Approximate values from a learned model for possibly hypothetical materials (not calculations).

Calculations on SrHfZrN₃ (P3m1, trigonal) with ML-revTPSS yield a formation energy of -1.67 eV/atom.